Surrogate-model predictions

We ran ML-estimated r2SCAN+rVV10 on cubic YSb(100) with an orthorhombic NiSb2(101) overlayer and found that its work of separation is 1.1 J/m². When tetragonal PdHg(101) with a hexagonal AuSn(0001) overlayer is calculated with ML-estimated r2SCAN+rVV10, the work of separation is 1.8 J/m². When orthorhombic K2PtS2(011) with a hexagonal Ni3N(10-11) overlayer is calculated with ML-estimated r2SCAN+rVV10 (remark: this method failed a lab check: work of separation), the work of separation is 1.3 J/m². When hexagonal Hf3Al3C5(0001) with a hexagonal FeSn(0001) overlayer is calculated with ML-estimated r2SCAN+rVV10, the work of separation is 2.5 J/m². We ran ML-estimated r2SCAN+rVV10 on Ca(111) deposited on TaN(11−20) (ε-TaN type) (remark: this method has passed no lab check, and failed one on pairs that react) and found that its work of separation is 2.2 J/m². When tetragonal NbPd3(001) with a cubic YZn(100) overlayer is calculated with ML-estimated r2SCAN+rVV10, the work of separation is 3.5 J/m². When Fm-3m Ni(100) on I23 Bi12GeO20(110) is calculated with ML-estimated r2SCAN+rVV10 (remark: this method failed a lab check: work of separation), the work of separation is 1.4 J/m². We ran ML-estimated r2SCAN+rVV10 on tetragonal SnF4(001) with a cubic Ag(110) overlayer (remark: this method failed a lab check: work of separation) and found that its work of separation is 0.6 J/m². We ran ML-estimated r2SCAN+rVV10 on cubic TbHg(100) with a tetragonal TiGa3(112) overlayer and found that its work of separation is 2.7 J/m². When orthorhombic ScAlN2(110) [wurtzite (10-10)] with a cubic Rb2PtCl6(110) overlayer is calculated with ML-estimated r2SCAN+rVV10, the work of separation is 0.6 J/m². We ran ML-estimated r2SCAN+rVV10 on hexagonal Ta2AlC(0001) with a hexagonal Ta5N6(0001) overlayer and found that its work of separation is 2.9 J/m². We ran ML-estimated r2SCAN+rVV10 on trigonal GaPO4(10-12) with a trigonal SiO2(01-11) overlayer and found that its work of separation is 1.9 J/m². We ran ML-estimated r2SCAN+rVV10 on orthorhombic PrScO3(100) with an orthorhombic Bi2SiO5(100) overlayer and found that its work of separation is 1.9 J/m². We ran ML-estimated r2SCAN+rVV10 on cubic Ir2P(110) with a hexagonal Nd(0001) overlayer and found that its work of separation is 3.9 J/m². When P6/mmm TiB2(0001) on R-3c LaAlO3(10-11) is calculated with ML-estimated r2SCAN+rVV10 (remark: this method failed a lab check: work of separation), the work of separation is 2.1 J/m². We ran ML-estimated r2SCAN+rVV10 on rhombohedral AgInO2(01-12) with an orthorhombic CaBr2(010) overlayer and found that its work of separation is 0.9 J/m². When Fm-3m Rh(111) on Pnma PdGe(011) is calculated with ML-estimated r2SCAN+rVV10, the work of separation is 3.2 J/m². When Fm-3m ZrO2(111) on P-3m1 La2O2S(0001) is calculated with ML-estimated r2SCAN+rVV10, the work of separation is 1 J/m². We ran ML-estimated r2SCAN+rVV10 on P63/mmc Ta2AlC(0001) on Pnma Ni3B(011) and found that its work of separation is 5.5 J/m². We ran ML-estimated r2SCAN+rVV10 on tetragonal GeO2(100) with a cubic Cs(100) overlayer (remark: this method failed a lab check: work of separation) and found that its work of separation is 1.1 J/m². When Rh(111) deposited on rutile-type MgF2(110) is calculated with ML-estimated r2SCAN+rVV10 (remark: this method failed a lab check: a work of adhesion's change between two substrates), the work of separation is 0.6 J/m². When I4/mmm Ba4As2O(001) on I4/mmm CsAuCl3(001) is calculated with ML-estimated r2SCAN+rVV10, the work of separation is 0.6 J/m². We ran ML-estimated r2SCAN+rVV10 on trigonal SnSe2(0001) with an orthorhombic Ag3PSe4(010) overlayer and found that its work of separation is 0.3 J/m². When cubic SrS(100) with a hexagonal CuScO2(10-10) overlayer is calculated with ML-estimated r2SCAN+rVV10, the work of separation is 0.5 J/m². We ran ML-estimated r2SCAN+rVV10 on hexagonal Hf(10-11) with an orthorhombic IrSi(011) overlayer and found that its work of separation is 4.5 J/m². We ran ML-estimated r2SCAN+rVV10 on cubic ScPt(110) with a tetragonal ZrSiSe(001) overlayer and found that its work of separation is 1.1 J/m². When Sr(111) deposited on MnP-type NiSi(011) is calculated with ML-estimated r2SCAN+rVV10 (remark: this method has passed no lab check, and failed one on pairs that react), the work of separation is 2.2 J/m². We ran ML-estimated r2SCAN+rVV10 on cubic Ta(111) with a cubic TbHg(111) overlayer and found that its work of separation is 3.2 J/m². We ran ML-estimated r2SCAN+rVV10 on Pm-3m ScPd3(100) on P21/m ZrSe3(001) (remark: this method failed a lab check: work of separation) and found that its work of separation is 1.9 J/m². We ran ML-estimated r2SCAN+rVV10 on Pnma SrRuO3(010) on Fd-3m La2Sn2O7(100) (remark: this method failed a lab check: work of separation) and found that its work of separation is 2 J/m². When tetragonal TaRu(101) with a cubic YAg(111) overlayer is calculated with ML-estimated r2SCAN+rVV10, the work of separation is 3 J/m². When P63/mmc Ti3AlC2(0001) on Fd-3m LaRh2(110) is calculated with ML-estimated r2SCAN+rVV10, the work of separation is 4.1 J/m².